Surrogate-model predictions

Yb(110) on top of YH2(111) | ML-r2SCAN+rVV10 | work of separation (WoS) 1.1 J/m²
LaTe(100) on top of WB(001) | ML-r2SCAN+rVV10 | work of separation (WoS) 2.1 J/m²
Hf5Al3N(10-10) on top of YSi(010) | ML-r2SCAN+rVV10 | work of separation (WoS) 1.9 J/m²
Zr5Ge3(10-10) on top of Hf(0001) | ML-r2SCAN+rVV10 | work of separation (WoS) 3.8 J/m²